Machine-learning estimates, not calculations

At the surrogate HSE06 level, the strontium-tin pair (Sr_Mg–Sn_Mg) in MgO shows an Eb (Sn_Mg (q = -1) + Sr_Mg (q = 0) → (Sn_Mg–Sr_Mg) (q = -1), > 0 is attractive) of 0.19 eV.
At the ML-estimated HSE06 level, the beryllium-vacancy pair (Beᵢ–v_O) in baddeleyite (ZrO₂) shows an Eb (n-type limit, EF = Ec, > 0 is attractive) of 1.1 eV.